Estimates, from a fitted model

Columns: ML-estimated fundamental gap [eV]; ML-estimated thermal conductivity λ [W/(m K)]; ML-estimated low-frequency dielectric constant
ZnN₀.₂O₀.₈, 2.69 12.2 9
LiSi1.88Ge0.12N3, 5.95 15.5 9
SiNiI, 1.49 15.3 10
Cs₂FePtS₄, 1.21 1.67 9
SiTe₅, 0.49 2.53 26
P2Rh0.1Ru0.9, 0.88 19.9 26
Li₂AsSe₃, 1.65 1.19 13
Sn₂GaSe₄, 1.20 0.87 25
Cs₄Ge₀.₁Sn₀.₉P₄S₁₂, 2.67 0.58 9
Tl₀.₀₃TePb₀.₉₇, 0.32 1.80 380
monoclinic Br₆Hg₇K₂P₈ (No. 12), 1.95 0.75 14
F₀.₇H₀.₃, 5.86 1.72 3.5
NaF2, 3.39 2.58 5.7
Al₂.₁₃₇₅Fe₀.₇₁₂₅O₄, 3.26 7.7 11
LiIn₂CuTe₄, 1.22 2.23 11
rhombohedral BaCu(TiO₃)₂ (No. 148), 2.27 2.10 28